Surrogate-model predictions for real and hypothetical materials:

La17Ga15O48 [P-1] / ML-DFT (r2SCAN) / ε(0): 29.6
Ca3SrTi8F40 [Cm] / ML-PBE0 / ε(0): 8.3
BaSr3Ge4Sb4O22 [P4/nmm] / ML-DFT (r2SCAN) / ε(0): 12.9
RaTi8O16 [P-1] / ML-r2SCAN+U and HSE06 / ε(0): 34.3
K2CoBr4 [P21/m] / ML-r2SCAN+U+rVV10 and HSE06 / ε(0): 5.86
K4Ti4Mn3Mo3O20 [P-1] / ML-r2SCAN+U and HSE06 / ε(0): 20.4
CsRaAs [F-43m] / ML-DFT (r2SCAN) / ε(0): 14.2
Sr2SnO4 (distrontium stannate) [Pbam] / ML-DFT (r2SCAN) / ε(0): 12.0
Ga2Si2O7 [P21/c] / ML-DFT (r2SCAN) / ε(0): 8.0
BaVS3 (barium vanadium trisulfide) [Cc] / ML-r2SCAN and HSE06 / ε(0): 16.4
Ba2SrZn6O6 [I41/amd] / ML-PBE0 / ε(0): 16.2
TlAsP2S6 [P21] / ML-DFT (r2SCAN) / ε(0): 12.2
RbTbO2 [R-3m] / ML-r2SCANh / ε(0): 14.4
CdZnTeS [R3m] / ML-r2SCAN and r2SCAN+rVV10 / ε(0): 9.8
SrCaB2O5 [Pbca] / ML-DFT (r2SCAN) / ε(0): 8.5
MoSbOF9 [P63mc] / ML-r2SCAN and r2SCAN+rVV10 / ε(0): 4.38
KAlAs2S5 [P1] / ML-r2SCAN and r2SCAN+rVV10 / ε(0): 10.2
Y4VGa2SbO14 [P-1] / ML-DFT (r2SCAN) / ε(0): 23.6
Bi3CrSe6 [Cmce] / ML-r2SCAN and r2SCAN+rVV10 / ε(0): 50.5
LaSi3As5 [P1] / ML-r2SCAN and r2SCAN+rVV10 / ε(0): 20.2
CAs2S4 [R-3m] / ML-r2SCAN+rVV10, with PBEsol+U's ε∞ / ε(0): 38.1
RbAlO2 (rubidium aluminate) [C2/c] / ML-DFT (r2SCAN) / ε(0): 7.9
Ba2CuTaO6 [Fm-3m] / ML-r2SCAN and HSE06 / ε(0): 36.8
SnO (tin(II) oxide) [Pca21] / ML-r2SCAN and r2SCAN+rVV10 / ε(0): 11.0